ML estimates for known or invented materials (not first-principles results)

ML-r²SCAN run on MgPd3As in C2/m finished: Poisson ratio = 0.36
ML-r²SCAN run on ZrScGaSi in Amm2 finished: resistivity times mean free path along worst axis = 33 ×10⁻¹⁶ Ω m²